Approximate values from a learned model (not first-principles results)

According to ML-r²SCAN, BaAg2Sn2 (I4/mmm) has a mean linear thermal expansion at 300 K of 17.7 ppm/K.
At the ML-r²SCAN, quasi-harmonic to first order level, Sc7B6Mn6N (Pmmm) shows a mean linear thermal expansion at 300 K by r2SCAN of 9.0 10⁻⁶/K.
According to ML-r²SCAN, quasi-harmonic to first order, Ni3Pb (Pmmn) has a mean linear thermal expansion at 300 K by r2SCAN of 15.7 10⁻⁶/K.
According to ML-r²SCAN, quasi-harmonic to first order, Zr2Nb2C3 (P4/mmm) has a mean linear thermal expansion at 300 K by r2SCAN of 5.2 10⁻⁶/K.